Machine-learning estimates, not calculations

{"formula": "Si", "sg": "Fd-3m", "case": "Re in interstitial configuration [0], diamond-cubic", "xc": "ML-HSE06", "long-range migration barrier [eV]": 1.46}
{"formula": "zincite (ZnO)", "case": "C on O's site next to interstitial Cl", "xc": "surrogate HSE06", "remark": "shallow levels aren't counted", "transition level above valence band (+1/0) [eV]": 1.42}
{"formula": "rutile GeO2", "case": "nearest-neighbour pair of F occupying one O site and Br at a site normally held by O", "xc": "surrogate HSE06", "binding energy (positive if they attract) (Fermi level at the conduction band's bottom) [eV]": 0.08}
{"formula": "theta-Al2O3", "sg": "C2/m", "case": "K_Al-Sr_Al complex", "xc": "ML-HSE06", "binding energy of the complex formed via K_Al(0) + Sr_Al(0) → K_Al–Sr_Al(0) [eV]": 1.29}
{"formula": "fluorite CaF2", "case": "Be on the Ca site paired with a Ca vacancy, q = -2", "xc": "ML-estimated r2SCAN", "long-range migration barrier [eV]": 1.25}
{"formula": "w-AlN", "case": "W occupying one Al site immediately neighbouring the Sn-on-Al substitution", "xc": "estimated HSE06", "neutral-state association energy [eV]": 0.96}
{"formula": "h-BN", "sg": "P63/mmc", "case": "complex of a V_B vacancy and a Li_i interstitial", "xc": "ML-predicted HSE06", "remark": "shallow levels aren't counted", "0/-1 level relative to the VBM [eV]": 1.45}
{"formula": "InP", "case": "-1 state of vacancy-mediated Cl_P (V_P partner), zinc-blende", "xc": "estimated r2SCAN", "migration barrier [eV]": 2.26}
{"formula": "diamond", "case": "O on C's site next to interstitial Cl", "xc": "ML-HSE06", "binding energy associated with O_C(0) + Cl_i(+1) → O_C–Cl_i(+1) [eV]": 3.76}
{"formula": "litharge-type SnO", "case": "Pt atom at an interstitial site in the 0 charge state", "xc": "surrogate HSE06", "migration energy [eV]": 0.9}
{"formula": "cubic Sc2O3", "sg": "Ia-3", "case": "H interstitial beside a Zr atom occupying a Sc site", "xc": "ML-HSE06", "remark": "shallow levels aren't counted", "transition level above valence band (+2/0) [eV]": 3.4}
{"formula": "SiC", "case": "-1 state of the F_C–V_C complex, 4H", "xc": "ML-r2SCAN", "long-range migration barrier [eV]": 3.81}
{"formula": "rutile TiO2", "case": "As on O's site next to Mg on Ti's site", "xc": "surrogate HSE06", "remark": "shallow levels aren't counted", "position of the -1/-2 level above the VBM [eV]": 2.15}
{"formula": "wurtzite GaN", "sg": "P63mc", "case": "C_Ga-Ga_i complex", "xc": "ML-HSE06", "Fermi-level-dependent binding energy at the conduction band's bottom [eV]": 4.29}
{"formula": "tetragonal SrTiO3", "sg": "I4/mcm", "case": "Cu interstitial beside Zn substituting for Sr", "xc": "ML-predicted HSE06", "pair binding energy for a Fermi level at the conduction band's bottom [eV]": 0.66}
{"formula": "β-Ga2O3", "case": "Y_Ga-K_i complex", "xc": "ML-estimated HSE06", "binding energy (positive if they attract) (Y_Ga(0) + K_i(+1) → Y_Ga–K_i(+1)) [eV]": 0.1}
{"formula": "2H-WS2", "case": "Na interstitial next to a single Ge atom replacing W", "xc": "estimated HSE06", "binding energy in the neutral charge state [eV]": 1.82}
{"formula": "GaP", "case": "N_P–V_P complex carrying total charge -1, zinc-blende", "xc": "estimated HSE06", "energy barrier for diffusion (excluding formation) [eV]": 2.63}
{"formula": "rhombohedral LaAlO3", "case": "nearest-neighbor pair of interstitial oxygen and scandium at an aluminum site", "xc": "ML-HSE06", "remark": "shallow levels aren't counted", "transition level above valence band (+2/+1) [eV]": 0.48}
{"formula": "CuAu-I ordered InGaAs2", "sg": "P-4m2", "case": "one N atom in an interstitial position paired with N occupying one As site at nearest-neighbour distance, an ordered alloy", "xc": "ML-HSE06", "energy released by the reaction N_As(0) + N_i(+1) → N_As–N_i(+1) [eV]": 1.03}
{"formula": "bulk 2H-WSe2", "case": "Si_W-Mn_i pair", "xc": "estimated HSE06", "fixed-charge binding energy for Si_W(-1) + Mn_i(+2) → Si_W–Mn_i(+1) [eV]": 2.29}
{"formula": "cubic GaAs", "case": "Nb substituting for Ga with Mn occupying one Ga site as its nearest neighbour", "xc": "ML-HSE06", "binding energy (positive if they attract) (Mn_Ga(-1) + Nb_Ga(+1) → Mn_Ga–Nb_Ga(0)) [eV]": 0.51}
{"formula": "rhombohedral LiTaO3", "case": "Co(i) carrying total charge +2", "xc": "surrogate r2SCAN", "hopping barrier for long-range diffusion [eV]": 1.88}
{"formula": "zinc-blende ZnS", "sg": "F-43m", "case": "S_Zn substitution next to an extra, interstitial beryllium atom", "xc": "estimated HSE06", "binding energy (positive if they attract) (S_Zn(-2) + Be_i(+2) → S_Zn–Be_i(0)) [eV]": 3.41}